1. amorphous Zn85La15 oxide: ML-r2SCAN+rVV10 (remark: a learned potential made the glass) density 5.74 g/cm^3
2. amorphous hafnium niobium tantalum oxide (Hf0.71Nb0.18Ta0.11O2.145): ML-r2SCAN+rVV10 (remark: a learned potential made the glass) density 8.33 g/cm^3